Estimated by a model fitted to DFT

compound & method & remark & work of separation [J/m²] \\
\hline
W(100) [Im$\bar{3}$m]/tetragonal MoO$_2$(100) interface & ML-estimated r2SCAN+rVV10 & - & 3.1 \\
I4/mcm Hf2Si(211) on P21/m ZrS3(001) & ML-estimated r2SCAN+rVV10 & this method failed a lab check: work of separation & 2.3 \\
cubic Co$_3$O$_4$(110)/orthorhombic YScO$_3$(001) interface & ML-estimated r2SCAN+rVV10 & - & 2.6 \\
rhombohedral Ba$_3$Nb$_2$O$_8$(01$\bar{1}$2)/orthorhombic Ag$_2$SO$_4$(011) interface & ML-estimated r2SCAN+rVV10 & - & 1 \\
Be(0001) in contact with V$_2$C(111) & ML-estimated r2SCAN+rVV10 & this method has passed no lab check, and failed one on pairs that react & 3.3 \\
Ni(001) in contact with Sr$_2$TiO$_4$(001) & ML-estimated r2SCAN+rVV10 & this method failed a lab check: a work of adhesion's change between two substrates & 1.2 \\
hexagonal Co(0001)/orthorhombic BaZnF$_4$(010) interface & ML-estimated r2SCAN+rVV10 & this method failed a lab check: work of separation & 0.4 \\
Ir(001) in contact with SrO(110) & ML-estimated r2SCAN+rVV10 & this method failed a lab check: a work of adhesion's change between two substrates & 1.8 \\
Pm-3m ThRh3(100) on P63/mmc Lu(10-10) & ML-estimated r2SCAN+rVV10 & - & 5.4 \\
cubic Cu$_3$Au(111)/cubic YMg(100) interface & ML-estimated r2SCAN+rVV10 & - & 2.8 \\
cubic LiZnN(110)/cubic ScF$_3$(110) interface & ML-estimated r2SCAN+rVV10 & - & 1.3 \\
hexagonal WN(10$\bar{1}$0)/cubic ZrN(100) interface & ML-estimated r2SCAN+rVV10 & - & 2.4 \\
cubic Pd$_{16}$S$_7$(110)/cubic DyH$_2$(110) interface & ML-estimated r2SCAN+rVV10 & - & 2.7 \\
P63/mmc MnBi(10-10) on Fddd Sc2Te3(001) & ML-estimated r2SCAN+rVV10 & this method failed a lab check: work of separation & 1 \\
Ru(0001) in contact with WSi$_2$(101) & ML-estimated r2SCAN+rVV10 & this method has passed no lab check, and failed one on pairs that react & 4.6 \\
cubic NdZn(100)/cubic Cu(100) interface & ML-estimated r2SCAN+rVV10 & - & 2.9 \\
Cmcm NbB(001) on Fm-3m Au(111) & ML-estimated r2SCAN+rVV10 & - & 3 \\
hexagonal ZrNi$_3$(10$\bar{1}$0)/rhombohedral Bi$_3$Se$_4$(0001) interface & ML-estimated r2SCAN+rVV10 & - & 2.4 \\
cubic LiGa(100)/cubic LaNi$_2$(111) interface & ML-estimated r2SCAN+rVV10 & - & 2 \\
orthorhombic SrCaSn(100)/monoclinic MgWO$_4$(010) interface & ML-estimated r2SCAN+rVV10 & - & 0.9 \\
orthorhombic Ti$_9$Se$_2$(010)/orthorhombic PtGe(011) interface & ML-estimated r2SCAN+rVV10 & - & 2.1 \\
tetragonal Sn(101)/monoclinic Al$_2$O$_3$(100) interface & ML-estimated r2SCAN+rVV10 & this method failed a lab check: work of separation & 0.3 \\
P6422 TaSi2(10-11) on P42/mnm NiF2(100) & ML-estimated r2SCAN+rVV10 & this method failed a lab check: work of separation & 0.9 \\
R32 Ni3Se2(10-11) on Pm-3m HfRu(110) & ML-estimated r2SCAN+rVV10 & - & 2.6 \\